Q: What does ML-r2SCAN with HSE06 band edges give for a vacancy on the magnesium sublattice in Al2Mg2O5 [P-1, No. 2] (in the growth limit that most favours this defect) (remark: further charges may be stable)?
A: The ΔH_f (E_F = E_VBM + E_g/2) is 0.5 eV.

Task: estimate the ML-r2SCAN+rVV10 with HSE06 band edges result for antisite cesium on the phosphorus sublattice in AlCsP2Se7 [C2, No. 5] (in the growth limit that most favours this defect) (remark: further charges may be stable).
Answer: ΔH_f (E_F = E_VBM + E_g/2) 2.8 eV

Task: estimate the ML model of the study of a defect (r2SCAN+rVV10, against HSE06's band edges) result for a cobalt interstitial in Cl6INb3Po [P3m1, No. 156] (remark: further charges may be stable).
Answer: ΔE_f of the defect at midgap under optimal growth conditions for its formation 1.6 eV

Task: estimate the ML-r2SCAN with HSE06 band edges result for a gallium interstitial in B3Ga12InN16 [Pccn, No. 56] (in the growth limit that most favours this defect) (remark: further charges may be stable).
Answer: ΔH_f (E_F = E_VBM + E_g/2) 4.1 eV

Task: estimate the ML model of the study of a defect (r2SCAN+rVV10, against HSE06's band edges, with one trapped carrier's self-interaction removed) result for iron on the barium site in BaMoO8V2 [C2/m, No. 12] (remark: further charges may be stable).
Answer: ΔE_f of the defect at midgap under optimal growth conditions for its formation 2.0 eV

Q: What does an ML model of the study of a defect (r2SCAN, against HSE06's band edges) give for iridium on the bismuth site in orthorhombic bismuth metasilicate [Cmc21, No. 36] (remark: further charges may be stable)?
A: The ΔE_f of the defect at midgap under optimal growth conditions for its formation is 2.4 eV.

Task: estimate the ML-r2SCAN+rVV10 with HSE06 band edges result for Cd on Al's site in Cu2InAlTe4 [I-42m] (in the growth that favours it most) (remark: further charges may be stable).
Answer: ΔH_f (E_F = E_VBM + E_g/2) 0.1 eV

Task: estimate the ML-r2SCAN with HSE06 band edges result for an aluminum interstitial in Al2InN3 [Cm, No. 8] (in the growth limit that most favours this defect) (remark: further charges may be stable).
Answer: ΔH_f (E_F = E_VBM + E_g/2) 4.9 eV

Q: What does an ML model of the study of a defect (r2SCAN+rVV10, against HSE06's band edges, with one trapped carrier's self-interaction removed) give for germanium on the phosphorus site in Al2InP3 [Cmc21, No. 36] (remark: further charges may be stable)?
A: The ΔE_f of the defect at midgap under optimal growth conditions for its formation is 0.9 eV.

Q: What does ML-r2SCAN with HSE06 band edges give for samarium on the gallium site in GaSe (gallium monoselenide) [Pnnm, No. 58] (in the growth limit that most favours this defect) (remark: further charges may be stable)?
A: The ΔH_f (E_F = E_VBM + E_g/2) is 2.1 eV.

Q: What does an ML model of the study of a defect (r2SCAN+rVV10, against HSE06's band edges) give for Sb on P's site in ZnP3Cl2 [P2] (remark: further charges may be stable)?
A: The ΔE_f of the defect at midgap under optimal growth conditions for its formation is 0.5 eV.

Task: estimate the ML-r2SCAN with HSE06 band edges result for a vacancy on the sulfur sublattice in RbS3Ta [Pnma, No. 62] (in the growth limit that most favours this defect) (remark: further charges may be stable).
Answer: ΔH_f (E_F = E_VBM + E_g/2) 0.0 eV